{"compound": "Cu8Au3", "space_group": "C2/m", "system": "(101) surface", "method": "ML-r2SCAN", "r²SCAN adsorption energy of H [eV]": -0.25}
{"compound": "monolayer BiOCl on Zn(10-10)", "method": "ML-r2SCAN+rVV10 with HSE06 band edges", "remark": "this method failed a lab check", "n-type Schottky barrier [eV]": -0.22}
{"compound": "Na2Co3Ga13", "space_group": "Cmcm", "method": "ML-r2SCAN+rVV10", "predicted energy band gap [eV]": 0.00}
{"compound": "ErNi4P2", "space_group": "P4/nmm", "method": "ML-r2SCAN", "plasma energy ħω_p [eV]": 3.09}
{"compound": "Ag3PS4", "space_group": "Pmn2_1", "system": "Ba_Ag defect", "method": "an ML model of the study of a defect (r2SCAN+rVV10, against HSE06's band edges)", "remark": "further charges may be stable", "ΔHf of the defect at EF = E_VBM + Eg/2 in its most favorable growth limit [eV]": 1.62}
{"compound": "tantalum in rhodium at 600 K", "method": "ML-r2SCAN", "intergranular segregation free energy [eV]": -0.19}
{"compound": "Cd2Ga2O5", "space_group": "Ima2", "method": "ML-G0W0 with spin-orbit coupling", "predicted energy band gap [eV]": 2.34}
{"compound": "Ac6Mg4Ta2Si3N16", "space_group": "P-6", "system": "(20-21) surface", "method": "ML-r2SCAN", "surface energy per unit area [J/m2]": 1.45}